compound & symmetry & functional & result \\
\hline
LiUO2(VO4)·4H2O & P4/n, #85 & ML-r²SCAN and r²SCAN+rVV10 & electronic permittivity 2.89 \\
Nb3SeBr7 & Fmm2, #42 & ML-HSE06 & electronic permittivity 6.06 \\
Dy2Be2GeO7 & P-42_1m, #113 & ML-r²SCAN & electronic permittivity 3.54 \\
Li3La8Mn2Sb3O24 & P-1, #2 & ML-HSE06 & electronic permittivity 4.16 \\
Fe(SO3)F & P-1, #2 & ML-r²SCAN & electronic permittivity 3.24 \\
K4NpUBi4S12 & Cm, #8 & ML-r²SCAN+rVV10 and PBEsol+U & electronic permittivity 7.57 \\
NiMoRh2O7 & Pna21 & ML-r²SCAN+U and HSE06 & electronic permittivity 8.1 \\
SrCO & P2_1/c, #14 & ML-HSE06 & electronic permittivity 3.35 \\
Na4Ga3Si3O12F & P-43n, #218 & ML-r²SCAN & electronic permittivity 2.28 \\
ZnAl2GeAsP3 & P1, #1 & ML-r²SCAN & electronic permittivity by r2SCAN 9.2 \\
Na3Ge3TaSi2Te14 & P321, #150 & ML-r²SCAN & electronic permittivity by r2SCAN 9.9 \\
BaBi2Si2O7F2 & P-1, #2 & ML-r²SCAN & electronic permittivity 3.45 \\
Sr5Te2Se2O16 & C2/c & ML-HSE06, on the structure from r²SCAN & electronic permittivity 3.19 \\
Rb2PdH6 & Fm-3m, #225 & ML-HSE06 & electronic permittivity 2.66 \\
FeS2 & Pa-3 & ML-r²SCAN and r²SCAN+rVV10 & electronic permittivity 13.7 \\
Sc3O3N & P2_1/m, #11 & ML-HSE06 & electronic permittivity 5.07 \\